formula	space group	case	method	remark	result
Li4Cu2Te3	P-3m1	Li on Te's site	ML-DD-RSH-CAM	further charges may be stable	(0/1+) thermodynamic transition level above the valence band edge 1.24 eV
ZnAl4	I4/m	(110) surface	ML-RPBE	-	E_ads of CO (RPBE) -0.38 eV
amorphous Ge12Ga12Se76	-	-	ML-r2SCAN with HSE06's shift	a learned potential made the glass; this method failed a lab check	predicted optical band gap E_g from the Tauc plot 1.51 eV
Sr₃Y₂Zr₂Si₁₆N₂₈	Cmm2	-	ML-r²SCAN	-	bulk modulus B_0 182 GPa
C₁₄H₉F₃P₄O	P1̄	-	ML-r2SCAN+rVV10	-	formation energy -0.28 eV atom⁻¹
Cd₂TiSe₄	I4̄	Se-on-Cd antisite defect	ML-r2SCAN+rVV10 with HSE06 band edges	further charges may be stable	(1-/0) thermodynamic transition level above the valence band edge 1.47 eV
KTlS₂	R3̄c	-	ML-r2SCAN+rVV10	-	bulk modulus B_0 44.4 GPa
TaSe₃ (101̄) (P2₁/m)/ZnTe (110) (F4̄3m) interface	-	-	ML-r2SCAN+rVV10	this method failed a lab check	ideal work of separation 0.16 J/m^2
Zr₄PdN₂	I4/mmm	-	ML-r²SCAN	-	formation energy -1.30 eV atom⁻¹
ZnAsP	Pna2₁	-	ML-r2SCANh	without LO-TO splitting	highest Γ-point phonon frequency 417 cm^-1
amorphous cobalt-zirconium-chromium alloy (60 at.% Co, 28 at.% Zr and 12 at.% Cr)	-	-	ML-r²SCAN	a learned potential made the glass; the modulus is about 15% above a fully relaxed glass's	modulus of elasticity in tension 115 GPa
Nb₂AgPd	P4/mmm	one silver and one niobium atom with their lattice sites swapped, charge: 0	ML-r²SCAN	-	antisite pair formation energy (nearby sites) 0.69 eV
Ba3PdAg2	P4/mmm	-	ML-r²SCAN	-	shear modulus of elasticity 12.9 GPa
Ba₂(CN₂)F₂ (0001)	P3̄m1	-	ML-r²SCAN	-	ionization potential (IP) 4.68 eV
ordered Ba₀.₅Ca₀.₅RhN (001)	P4̄m2	-	ML-r²SCAN	-	E_vac − E_F 1.56 eV
ZrSn2Se6	C2/m	-	ML-r2SCAN+rVV10	-	effective mass of holes 0.59 m_0